1. gallium(III) phosphide (#216), antisite gallium on the phosphorus sublattice (Ga_P): ML-hybrid DFT (HSE06) (remark: further charges may be stable) (0/+) level relative to the valence band maximum 0.50 eV
2. zinc(II) oxide (#186), silicon atom occupying a zinc lattice site (Si_Zn): ML-r2SCAN with HSE06 band edges (remark: further charges may be stable) (0/+) level relative to the valence band maximum 2.51 eV
3. ordered In0.125Sc0.875N (#8), antisite nitrogen on the indium sublattice (N_In): ML-DD-RSH-CAM (remark: further charges may be stable) (0/+) level relative to the valence band maximum 1.10 eV
4. Cd4Te3S (P-43m), Te on Cd's site: ML-r2SCAN+rVV10 with HSE06 band edges (remark: further charges may be stable) (0/+) level relative to the valence band maximum 0.50 eV
5. Mg9Ag6Sb4P4 (#8), indium atom occupying an antimony lattice site (In_Sb): ML-hybrid DFT (HSE06) (remark: further charges may be stable) (0/+) level relative to the valence band maximum 0.09 eV
6. triclinic magnesium pyroborate, germanium atom occupying a magnesium lattice site (Ge_Mg): ML-r2SCAN with HSE06 band edges (remark: further charges may be stable) (0/+) level relative to the valence band maximum 3.17 eV
7. C6H4CsNO3 (P21/c), Cl on O's site: ML-DD-RSH-CAM (remark: further charges may be stable) (0/+) level relative to the valence band maximum 2.73 eV
8. Na6CdF8 (#225), silver atom occupying a cadmium lattice site (Ag_Cd): ML-DD-RSH-CAM (remark: further charges may be stable) (0/+) level relative to the valence band maximum 3.30 eV